{"formula": "monoclinic Sr2AgPt", "sg": "P21/m", "xc": "ML-r2SCAN", "formation energy with SOC [eV/atom]": -0.60}
{"formula": "triclinic C22H28Cl4N4O2PdS2", "sg": "P-1", "xc": "ML-r2SCAN+rVV10", "formation energy with SOC [eV/atom]": -0.21}
{"formula": "Ca3CoLa", "sg": "P21/m", "xc": "ML-r2SCAN", "formation energy with SOC [eV/atom]": 0.03}
{"formula": "monoclinic Sc3Pt7", "sg": "C2/m", "xc": "ML-r2SCAN", "formation energy with SOC [eV/atom]": -1.12}